Every entry in this file is a machine-learned estimate of what the listed functional would return, not a calculated or measured result. Some random noise has been added.

If you need the relaxed work of separation (impurity left on the energetically preferred surface) for the Rh (001)/orthorhombic perovskite-type CaTiO₃ (100) junction incorporating a sheet density of 3.7e14 C atoms per cm² (remark: this method failed a lab check: a work of adhesion's change between two substrates), ML-predicted r2SCAN+rVV10 gives 0.9 J m⁻².
The short answer is that the ML-predicted HSE06 binding energy Eb for neutral defects (positive if bound) for Cr on Zn's site next to interstitial Nb in zinc-blende ZnSe (F-43m) is about 2.55 eV.
Our ML-predicted HSE06 estimate of the binding energy (positive if they attract) (between neutral defects) for the Bi(Ge)–Cᵢ pair in zinc-blende Si₀.₅Ge₀.₅ (F4̄3m, ordered mixed crystal) is 0.78 eV.
For Au (111) on FeSi-type RhSi (001) with B at a coverage of 1/2 ML trapped beneath the film (remark: not checked against measurements), the relaxed work of separation expected from ML-predicted r²SCAN is 1.6 J m⁻².
ML-predicted r2SCAN+rVV10 puts the work of separation (relaxed separated slabs minus the joined interface, per unit area, with the impurity on its preferred side) for Al (111) deposited over Mn at a coverage of 0.33 ML on wurtzite-type AlN (101̄0) (remark: this method failed its lab check) at 2.2 J m⁻².
The ML-predicted HSE06 result for the interstitial trapping energy (energy before capture minus energy after, neutral charge states throughout) of silicon containing the Hf interstitial attached to the C4V cluster is about 5.8 eV.
We consider the (Mn_Ge–N_Ge) defect complex in zinc-blende SiGe (atomically ordered alloy), for which the ML-predicted HSE06 binding energy of the complex (positive = bound) for neutral pair from neutral constituents is 1.7 eV.
The predicted segregation energy per atom (most stable interface position minus a position inside the semiconductor) for the Nb interstitial at the interface of Ge (100) with an overlayer of LaGa₂ (relaxed from COD 8101139) (remark: an idealized interface), using ML-predicted r²SCAN, is -2.0 eV.
Within ML-predicted r²SCAN, the bulk-to-interface segregation energy for the Mn interstitial at the Lu (hcp)/Si (111) interface (remark: an idealized interface) comes to about -2.4 eV.
For the Co–O complex (Co_{Si}–O_{i}) in zinc-blende Si0.5Ge0.5 (#216, ordered alloy), we find the ML-predicted HSE06 E_b (neutral pair from neutral constituents, positive = bound) to be about 0.73 eV.
We report the ML-predicted r²SCAN relaxed separation energy per unit area for a film of Zn (0001) on β-YF3-type YF₃ (010) with S at a dose of 3.6e14 cm^-2 at the interface (remark: not checked against measurements) as 0.2 J m⁻².
Turning to an interstitial Mn atom in the interfacial region of Zn/Ge (100) (remark: an idealized interface), the ML-predicted r²SCAN segregation energy per dopant atom amounts to about -2.2 eV.
Checked the ML-predicted HSE06 binding energy (positive if they attract) (between neutral defects) for a substitutional antimony impurity at the oxygen site neighboring a substitutional vanadium impurity at the scandium site in cubic Sc2O3 and got 3.8 eV.
Next is one F atom in an interstitial position trapped by the Sb2V complex in diamond-cubic Ge, where ML-predicted HSE06 puts the trapping energy (energy released when the neutral cluster binds one more neutral interstitial) at 1.75 eV.
Within ML-predicted HSE06, the pair binding energy (positive if bound) for neutral pair from neutral constituents for C_O-Vac_O in α-quartz germanium dioxide comes to 1.20 eV.
